Estimated by a model fitted to DFT

Compound	Symmetry	System	Functional	Remark	Transition level above valence band (0/-1) [eV]
orthorhombic HfO2	Pca2_1, No. 29	Ca–Sc defect pair (Ca_{Hf}–Sc_{Hf})	ML-estimated HSE	shallow levels aren't counted	0.96